Surrogate-model predictions

ML-estimated r2SCAN+rVV10 run on Pnnm NiSb2(010) on Cmcm Hf3AlN(021) finished: interfacial work of separation = 2.38 J/m²